Surrogate-model predictions

Compound	Space group	System	Theory	Remark	Result
4H-silicon carbide	-	nearest-neighbor C<sub>Si</sub>–I<sub>Si</sub> pair	ML-predicted HSE06	shallow levels aren't counted	(0/+) donor level above the valence band 2.35 eV
alpha-quartz SiO2	P3221	P on O's site next to S on O's site	ML-HSE06	shallow levels aren't counted	(0/+) donor level above the valence band 3.67 eV
silicon-I	-	nearest-neighbor Mn<sub>i</sub>–O<sub>i</sub> pair	ML-estimated HSE06	shallow levels aren't counted	(+/2+) double donor level above the valence band 0.2 eV
monoclinic hafnium oxide	-	nearest-neighbor Zr<sub>Hf</sub>–Ni<sub>i</sub> pair	surrogate HSE06	-	pairing energy (Zr<sub>Hf</sub><sup>0</sup> + Ni<sub>i</sub><sup>2+</sup> -> (Zr<sub>Hf</sub>-Ni<sub>i</sub>)<sup>2+</sup>, energy cost of separating the pair) 0.03 eV
monoclinic ZrO2	P21/c	Li on Zr's site next to a vacancy of O	ML-predicted HSE06	-	pairing energy (Li<sub>Zr</sub><sup>3-</sup> + V<sub>O</sub><sup>2+</sup> -> (Li<sub>Zr</sub>-V<sub>O</sub>)<sup>-</sup>, energy cost of separating the pair) 2.27 eV
α-gallium nitride	-	nearest-neighbor V<sub>Ga</sub>–Ni<sub>i</sub> pair	estimated HSE06	-	pairing energy (neutral defects, energy cost of separating the pair) 3.96 eV
alpha-Al2O3	R-3c	Cl on O's site next to Li on Al's site	ML-estimated HSE06	shallow levels aren't counted	(-/0) acceptor level above the valence band 1.36 eV
α-quartz GeO2	P3121	Ag on Ge's site next to interstitial F	ML-HSE06	-	pairing energy (Ag<sub>Ge</sub><sup>3-</sup> + F<sub>i</sub><sup>-</sup> -> (Ag<sub>Ge</sub>-F<sub>i</sub>)<sup>4-</sup>, energy cost of separating the pair) -1.12 eV
rutile tin dioxide	-	Fe<sub>i</sub> diffusion, +2 charge state	ML-predicted r2SCAN	-	migration barrier 0.69 eV
BN	F-43m	Ba on B's site next to W on B's site	ML-predicted HSE06	shallow levels aren't counted	(-/0) acceptor level above the valence band 4.93 eV
HZO	Pc	nearest-neighbor Mn<sub>Hf</sub>–Sc<sub>Hf</sub> pair, an ordered alloy	ML-HSE06	-	pairing energy (Fermi level in the middle of the gap, energy cost of separating the pair) -0.07 eV